compound & space group & case & method & result \\
\hline
MgCo(CO3)2 & R-3, No. 148 & - & ML-r2SCAN meta-GGA & static k value 7 \\
Al2MoO6 & P42/mnm & (110) surface & ML-r2SCAN meta-GGA & ionization potential (IP) 7.6 eV \\